Surrogate-model predictions

At the surrogate r2SCAN+rVV10 level, Au(001) on a Ga2O3(11−20) (corundum type) substrate (remark: this method failed a lab check: a work of adhesion's change between two substrates) shows a work of separation of 0.88 J/m². According to surrogate r2SCAN+rVV10, P63/m Si3N4(10-10) on P4/nmm BiOCl(001) has a work of separation of 0.5 J/m².